{"formula": "BaCoIn", "sg": "P-62m", "xc": "ML-r2SCAN", "rigidity modulus [GPa]": 15}
{"formula": "Rb2Al(CO3)(PO4)", "sg": "P21/m", "xc": "ML-r2SCAN", "m_e* [m_0]": 0.6}